Machine-learning estimates for real and hypothetical materials (not simulated directly):

## triclinic C₁₃H₁₆Br₄O₄S (P1̄)
ML-r2SCAN+rVV10 results
electron band mass: 6.8 m₀

## monoclinic Ag₃GaSi₄ (P2₁/m)
ML-r²SCAN results
average linear thermal expansion coefficient at 300 K: 13.1 ppm/K

## tetragonal Cu₂As₂Pd₃Au (I4mm)
ML-r²SCAN results
ħω_p: 5.04 eV

## tetragonal SmNiB₄ (I4/mmm)
ML-r²SCAN results
remark: 4f levels left out
predicted E_gap: 0.00 eV

## MgY on Ge(111)
ML-r2SCAN with HSE06 band edges results
remark: this method failed a lab check
n-SBH: 0.43 eV

## SrGeO2 (P21/c)
ML-r²SCAN results
shear modulus μ: 28.6 GPa

## pirquitasite (AZTS) (I4̄), Sc_Zn center
ML-r2SCAN with HSE06 band edges results
remark: further charges may be stable
ε(0/-) − Ev: 1.78 eV

## Cs4V7InRu4O32 (Cmcm)
ML-r2SCAN+U results
electron band mass: 9.7 m₀

## Ge(111)–Cr interface
ML-r²SCAN results
areal energy density of the interface: 1.29 J m⁻²

## orthorhombic OCuScS₃ (Cmcm)
ML-HSE results
predicted E_gap: 0.32 eV

## tetragonal Ba₃V₅Ni₃Rh₆Au (P4mm), (001) surface plane
ML-r²SCAN results
E_vac − EF: 2.00 eV

## orthorhombic CuAuSi₂S₄ (Fmm2), Sn_Si center
ML-HSE results
remark: further charges may be stable
ε(0/-) − Ev: 1.64 eV

## trigonal SnMnO₄ (P3), one tin and one manganese atom with their lattice sites swapped, charge: 0
ML-r²SCAN results
formation energy of a close antisite pair: 0.20 eV

## YErBiAsSe2 (P-1)
ML-r2SCAN+rVV10 results
remark: 4f levels left out
predicted E_gap: 0.05 eV

## TiBeSi (P63/mmc)
ML-GGA-PBEsol results
B0: 144 GPa

## germanium-silicon-arsenic-selenium glass (20 at.% Ge, 8 at.% Si, 39 at.% As and 33 at.% Se)
ML-r2SCAN+D3 results
remark: a learned potential made the glass
form. energy: -0.06 eV per atom

## tetragonal K₂Na₃B₃ (I4/mmm)
ML-r²SCAN results
intrinsic resistivity at 300 K: 13.1 μΩ cm

## orthorhombic La₃Mg₁₂Si₂Ag₈ (Cmmm), (201) surface plane
ML-r2SCAN+rVV10 results
E_vac − EF: 3.62 eV

## rhombohedral NaScTe₂ (R3̄m), (0001) surface plane
ML-r2SCAN+rVV10 results
γ_surf: 0.51 J m⁻²

## monoclinic CaNiP₂O₇ (P2₁/c)
ML-r2SCAN+U results
hole effective mass: 14.9 m₀

## orthorhombic CoNi₃ (Pbcn), Ni vacancy (V_Ni) diffusion, path: the easiest
ML-r2SCAN on a learned potential's paths results
migration barrier: 1.14 eV

## tetragonal Ga₄SnAs₂Te (I4̄2m), one arsenic and one tellurium atom with their lattice sites swapped, charge: 0
ML-r2SCAN+rVV10 results
formation energy of a close antisite pair: 0.06 eV

## orthorhombic CaPdAs₂ (Cmcm), (001) surface plane
ML-r²SCAN results
γ_surf: 0.65 J m⁻²

## arsenic-tellurium-selenium glass (24 at.% As, 59 at.% Te and 17 at.% Se)
ML-r2SCAN with HSE06's shift results
remark: a learned potential made the glass; this method failed a lab check
predicted Tauc gap energy ET: 0.71 eV

## Te2Ta2O9 (P2/m)
ML-r²SCAN results
B0: 60 GPa

## monolayer WSe2 on Ca2N
ML-r2SCAN+rVV10 results
Wad (unrelaxed): 1.44 J m⁻²

## monoclinic Rb₃Y₂ScSe₃Te₃ (C2/m)
ML-r²SCAN results
predicted E_gap: 1.58 eV

## NaTaO₃(120)–Cr(110) interface
ML-r2SCAN+rVV10 results
remark: this method failed a lab check
work of separation: 1.66 J m⁻²

## trigonal BaSr₂I₆ (P3̄1m), (101̄1) surface plane
ML-r²SCAN results
ionisation energy: 6.63 eV

## monoclinic Tl₂SnCl₄ (C2/m), for T = 300 K
ML-r²SCAN results
κL (isotopically pure): 0.44 W/m·K

## hexagonal NiAu (P6/mmm), (101̄2) surface plane
ML-r²SCAN results
E_vac − EF: 4.87 eV

## Pd2GeSi (Pmmn)
ML-r²SCAN results
ħω_p: 6.05 eV